Estimates from a network trained on simulations:

Compound & Space group & System & Theory & Remark & Result \\
\hline
tetragonal Ag$_{2}$HgGeS$_{4}$ & I$\bar{4}$2m, tetragonal & S vacancy ($\mathrm{V_{S}}$), optimal growth conditions for forming the defect & ML-r2SCAN with HSE06 band edges & further charges may be stable & energy of defect formation with the Fermi level at the gap centre 1.15 eV \\
(11$\bar{2}$0) hexagonal AuGeN surface & P6$_{3}$mc, hexagonal & - & ML-DFT (r2SCAN) & - & surface formation energy 0.79 J m⁻² \\
monoclinic CoNiIrPd & P2$_{1}$/m, monoclinic & - & ML-DFT (r2SCAN) & - & free-carrier plasma frequency 4.72 eV \\
monoclinic Hf$_{4}$Nb$_{2}$AuB$_{10}$ & P2$_{1}$, monoclinic & - & ML-DFT (r2SCAN) & - & predicted energy band gap 0.00 eV \\
amorphous SiO2/HfO2 with an oxide layer of 75% Gd and 25% Sm & - & - & ML-DFT (r2SCAN) & a learned potential made the glass; this method failed a lab check; the HfO2 is largely crystalline & threshold-voltage change (ΔV$_{TH}$) -0.461 V \\
orthorhombic KNi$_{2}$CoO$_{4}$ & Cmmm, orthorhombic & - & ML-DFT (r2SCAN) & - & bulk modulus 169 GPa \\
triclinic C$_{18}$H$_{12}$CuRbN$_{2}$Ni$_{2}$ & P$\bar{1}$, triclinic & - & ML-r2SCAN+rVV10 & - & m$_{e}$* 5.8 m_0 \\
YAl0.5Sc0.5O3/PbSnO3 on KTaO3(001) & - & - & an ML model of a dielectric-dependent hybrid + SOC & this method failed a lab check & barrier height for holes going from YAl$_{0.5}$Sc$_{0.5}$O$_{3}$ to PbSnO$_{3}$ -0.61 eV \\
(010) orthorhombic LiBaAlTe$_{3}$ surface & Cmc2$_{1}$, orthorhombic & - & ML-r2SCAN+rVV10 & - & ionization potential 4.91 eV \\
orthorhombic Rb$_{2}$Pd$_{3}$Se$_{4}$ & Fddd, orthorhombic & substitutional Sb on the Se site ($\mathrm{Sb_{Se}}$) & ML-hybrid DFT (HSE06) & further charges may be stable & (1+/0) defect level above the top of the valence band 0.21 eV \\
hexagonal Ba$_{2}$Mg$_{2}$Sb$_{2}$O & P6$_{3}$/mmc, hexagonal & - & ML-r2SCAN+rVV10 & - & bulk modulus 46.6 GPa \\
Ti$_{3}$Pd$_{5}$–6H-SiC(0001) interface & - & - & ML-DFT (r2SCAN) & - & interface energy per unit area 1.50 J m⁻² \\